ML estimates for real and hypothetical materials (not first-principles results).

Q: What does ML-r2SCAN meta-GGA give for non-crystalline ZrYSi (atomic ratio Zr:Y:Si = 41:39:20) (remark: a learned potential made the glass)?
A: The ρ is 5.2 g/cm^3.

Q: What does ML-r2SCAN+rVV10 with HSE06 band edges give for a Hf(10-10) contact to ML Bi₂Te₃ (remark: this method failed a lab check)?
A: The barrier height ΦBn is -0.6 eV.

Task: estimate the ML-r2SCAN+rVV10 result for Al₃SbTe₂Se (Pca2₁) (300 K).
Answer: κL (isotopically pure) 7 W/mK

Q: What does an ML model of a learned potential give for GeAsS glass (atomic ratio Ge:As:S = 30:29:41)?
A: The ρ is 3.6 g/cm^3.

Task: estimate the ML-HSE06 + SOC result for ZnₓCd₁₋ₓSe (x = 0.5)/InₓGa₁₋ₓP (x = 0.3125) (substrate: InP(001)) (remark: this method failed a lab check).
Answer: band offset VBM(first layer) − VBM(second layer) -0.6 eV

Q: What does an ML model of the study of a defect (r2SCAN, against HSE06's band edges) give for Cr on Ga's site in GaAl7O12 (R-3) (remark: further charges may be stable)?
A: The defect formation energy at mid-gap under the most favorable growth conditions is 0.0 eV.

Task: estimate the ML-r2SCAN meta-GGA result for VCo₅Ni₆ (Immm).
Answer: ΔEf 0.0 eV/atom

Q: What does ML-r2SCAN meta-GGA give for Rb₂In₄Cu₃Sb₃Mo₂ (I4mm)?
A: The predicted VBM–CBM gap is 0.0 eV.

Q: What does ML-r2SCAN meta-GGA give for RbBe₂Nb₃RhO₆F₁₁ (P2₁/c) (remark: without LO-TO splitting)?
A: The highest phonon wavenumber at q = 0 (without LO–TO splitting) is 1067 cm^-1.

Q: What does ML-r2SCAN+U and HSE06 give for kotoite-type Co₃(BO₃)₂?
A: The static k value is 8.

Q: What does ML-r2SCAN+rVV10, averaged at 300 K give for Er₂SiO₄Se (P-1)?
A: The average effective mass of holes is 1.1 m₀.

Q: What does ML-r2SCAN meta-GGA give for LaCu₄Ga₈ (I4/mmm)?
A: The predicted VBM–CBM gap is 0.0 eV.

Q: What does ML-r2SCAN with hybrid band edges give for amorphous Ca0.6Ta0.4O1.6 on InAlAs2 (remark: a learned potential made the glass; this method failed a lab check)?
A: The conduction band discontinuity (insulator relative to the semiconductor) is 1.8 eV.

Q: What does ML-r2SCAN meta-GGA give for Tl₂HfSeS₂ (P2₁/m)?
A: The clamped-ion permittivity ε∞ computed with the r2SCAN functional is 9.

Q: What does ML-HSE06, on the structure from r2SCAN give for SrNd(O₂)₂ (C2)?
A: The HSE06 electronic dielectric constant is 3.3.

Q: What does ML-r2SCAN+rVV10 with HSE06 band edges give for Au(001) on Zr-ended orthorhombic perovskite-type CaZrO₃(010)?
A: The barrier height ΦBn is 2.8 eV.

Q: What does ML-HSE06 + SOC give for Si0.6875Ge0.3125/In0.5Ga0.5As on GaAs(001) (remark: this method failed a lab check)?
A: The band offset CBM(second layer) − CBM(first layer) is 0.0 eV.

Task: estimate the ML-r2SCAN+rVV10 with HSE06 band edges result for a film of trigonal PtSe₂(0001) on tetragonal Cu₂ZnGeS₄(001) (remark: this method failed a lab check).
Answer: barrier height ΦBn 1.1 eV

Task: estimate the ML-r2SCAN with HSE06 band edges result for Mn on Nb's site in Ba3Nb2O2(PO4)4 (P-1) (remark: further charges may be stable).
Answer: transition level ε(−/0) measured from the VBM 1.8 eV

Task: estimate the ML-r2SCAN meta-GGA result for the Pd host with Ge solute at T = 750 K.
Answer: grain boundary segregation free energy -0.6 eV

Task: estimate the ML-r2SCAN with HSE06 band edges result for a Zr substitutional on Y in Cs₃Y(PO₄)₂ (P2₁) (remark: further charges may be stable).
Answer: transition level ε(0/+) measured from the VBM 5.2 eV

Q: What does ML-r2SCAN meta-GGA give for a (101)-oriented surface of Mg₂Sn₂AsP₃ (C2)?
A: The surface energy σ is 0.8 J/m2.

Q: What does ML-r2SCAN meta-GGA give for La3In3Co7Ir (R-3m)?
A: The plasma energy is 2.1 eV.

Task: estimate the ML-r2SCAN+rVV10 result for a NbN(100) contact to ML ZrS₃.
Answer: rigid work of separation 2.6 J/m2

Task: estimate the ML-r2SCAN+rVV10 with HSE06 band edges result for Os(0001) on orthorhombic perovskite-type CaTiO₃(100).
Answer: barrier height ΦBn 0.3 eV

Q: What does ML-r2SCAN meta-GGA give for Hf₂CoCuSn₂ (P-4m2)?
A: The high-frequency dielectric constant ε∞ is 20.

Task: estimate the ML-r2SCANh result for CaCdTi₂O₆ (P2₁/m) (remark: without LO-TO splitting).
Answer: highest phonon wavenumber at q = 0 (without LO–TO splitting) 819 cm^-1

Q: What does ML-r2SCAN+rVV10 give for Fm-3m VN(100) on P6/mmm YSi2(10-10) (remark: this method failed a lab check)?
A: The interfacial work of separation is 1.4 J/m2.

Q: What does ML-r2SCAN+rVV10 with HSE06 band edges give for a film of cubic BaMoO₃(111) on cubic GaAs(100) (remark: this method failed a lab check)?
A: The barrier height ΦBn is 0.7 eV.

Q: What does ML-r2SCAN meta-GGA give for Fe2B (Fddd)?
A: The electrical resistivity at 300 K is 26 μΩ·cm.

Task: estimate the ML-r2SCAN meta-GGA result for AlNbBr₈ (Cmcm).
Answer: clamped-ion permittivity ε∞ computed with the r2SCAN functional 3.7

Q: What does ML-r2SCAN+rVV10 give for the cubic NbO(100)/cubic IrP₃(110) interface (remark: this method failed a lab check)?
A: The interfacial work of separation is 3.5 J/m2.